A fitted model's guesses for possibly hypothetical materials (not simulated directly):

compound	symmetry	theory	remark	result
Ba3SmBRu3O10	P-3m1	ML-r2SCAN meta-GGA	-	phonon cutoff frequency 1180 cm^-1
LaCuSe2	No. 10	ML-r²SCAN+rVV10 and r²SCAN	-	maximum polar LO phonon wavenumber 219 cm^-1
a-Ga45Sb39Bi16	-	ML-r²SCAN+rVV10	a learned potential made the glass	mean coordination 4
SrCaMnGaO5	No. 5	ML-r²SCAN+U and HSE06	-	real part of the refractive index 2.0